Estimates, from a fitted model

# ML-estimated forbidden gap [eV]; ML-estimated highest phonon frequency [meV]
Pb0.89Sn0.11Se, 0.10 6.2
RuSb₁.₉₆Sn₀.₀₄, 0.31 31
K₂VAgTe₄, 0.9 36
tetragonal Ca₂H₂O₃Ti (P4/nmm, #129), 2.1 220
CsBr3, 2.5 29
Ba₄Eu₄Co₈H₂O₂₃, 1.4 120
Na₃Sr₀.₅₄Hg₀.₄₆B₅O₁₀, 3.1 180
Cd₂InAgS₄, 1.9 40
ZrNiTe₃, 0.12 29
monoclinic As₂SO₇ (P2₁/c, #14), 5.3 150
SrP₃, 1.2 58
Se2Ru2O9, 1.6 110
Zn₀.₅₇Mn₀.₄₃In₂Se₄, 1.7 31
LiTl3Se2, 0.9 32
SrY₂Ti₃O₁₀, 3.3 100
Ca2Sb1.99Ta0.01O7, 4.6 100
Bi₂Te₂Se₀.₈₅S₀.₁₅O₁₀, 3.6 110
Mn₃As₂O₉, 2.6 110
Cs₀.₈₅K₀.₁₅Cl, 7.9 17
Ga₁.₀₃Fe₀.₉₇O₃, 2.3 87
orthorhombic CsBaBr₃ (Pnma, #62), 6.3 17
K2OCl6, 2.7 87
Ga₀.₉Al₁.₁Se₃, 2.7 50
K₀.₈Na₀.₂Ag₂PS₄, 2.9 67
Cu₂ZnSn₀.₄₅Ge₀.₅₅S₄, 1.8 48
Ca₂Sb₂Se₃O₂, 1.4 69
CsPt₃O₄Br₂, 1.1 85
MgHgGeSe₄, 1.9 40
monoclinic Sr₂CrP₃O₁₁ (P2₁/c, #14), 3.4 150
HoFe₀.₈Cr₀.₂O₃, 2.0 85
Cs₂KYI₆, 3.8 21
Pt₀.₀₀₁TePb₀.₉₉₉, 0.30 3.8